Machine-learning estimates, not calculations

With ML-HSE06, we obtain for Na on the Ga sublattice immediately neighbouring the Ga monovacancy in β-Ga2O3 (remark: shallow levels aren't counted) a E(-4/-5) − E_VBM of 2.88 eV.
With ML-estimated HSE06, we obtain for a V_Al vacancy beside phosphorus replacing a nitrogen atom in wurtzite AlN [P63mc] (remark: shallow levels aren't counted) a +4/+3 level, VBM-referenced of 0.53 eV.
Calculations on a defect pair of a Lu-for-C substitution and an interstitial vanadium atom in 4H-silicon carbide [P6₃mc] with estimated HSE06 (remark: shallow levels aren't counted) yield an ε(3+/4+) − Ev of 0.15 eV.
Calculations on Al on Hf's site next to a vacancy of Hf in monoclinic HfO2 with estimated HSE06 (remark: shallow levels aren't counted) yield an energy of the 0/-1 transition above the valence band top of 1.23 eV.
With estimated HSE06, we obtain for the Mo_Ga-H_i complex in wurtzite GaN (remark: shallow levels aren't counted) a thermodynamic +3/+2 level above the valence band of 0.83 eV.
With ML-estimated HSE06, we obtain for a nearest-neighbor pair of a Cu interstitial and C replacing an Al atom in α-Al2O3 (remark: shallow levels aren't counted) a +1/0 thermodynamic level (from VBM) of 4.16 eV.
Calculations on a complex of one Al atom in place of a host Si atom and C at a site normally held by O at nearest-neighbour separation in ZrSiO4 [I41/amd] with ML-predicted HSE06 (remark: shallow levels aren't counted) yield a (+2/+1) level measured from the valence band maximum of 2.99 eV.
Calculations on Nb in place of one B atom beside Ga substituting for B in zinc-blende BAs with ML-predicted HSE06 (remark: shallow levels aren't counted) yield a ε(+1/0) − E_V of 1.11 eV.
With ML-HSE06, we obtain for Fe on Y's site next to interstitial N in cubic Y2O3 [Ia-3] (remark: shallow levels aren't counted) a -2/-3 charge-state transition energy above the VBM of 4.45 eV.
Calculations on the Ag_Zn-Ba_Zn complex in wurtzite ZnO [P63mc] with ML-predicted HSE06 (remark: shallow levels aren't counted) yield a transition level above valence band (0/-1) of 1.21 eV.
With ML-predicted HSE06, we obtain for Ga substituting for P directly beside a single Mg atom replacing In in zinc-blende InP (remark: shallow levels aren't counted) an energy of the 0/-1 transition above the valence band top of 0.97 eV.
Calculations on a nearest-neighbor pair of a Co_i interstitial and Ti replacing a Mo atom in bulk 2H-MoS2 with ML-estimated HSE06 (remark: shallow levels aren't counted) yield a position of the 0/-1 level above the VBM of 0.22 eV.
Calculations on Mn substituting for Mg paired with Sr substituting for Mg in MgO [Fm-3m] with estimated HSE06 (remark: shallow levels aren't counted) yield a thermodynamic 0/-1 level above the valence band of 5.72 eV.
Calculations on an extra Na atom between lattice sites adjacent to the Se_Si substitutional defect in c-Si with surrogate HSE06 (remark: shallow levels aren't counted) yield a +1/0 level relative to the VBM of 1.06 eV.
Calculations on a La atom occupying a Ga site next to Zn in place of one Ga atom in InGaZnO4 [P2/m] (an ordered alloy) with ML-estimated HSE06 (remark: shallow levels aren't counted) yield a ε(0/-1) above the valence band maximum of 0.83 eV.
With ML-estimated HSE06, we obtain for P occupying one O site and the Sc-on-Sn substitution on neighbouring sites in rutile SnO2 [P42/mnm] (remark: shallow levels aren't counted) a transition level above valence band (+4/+2) of 1.6 eV.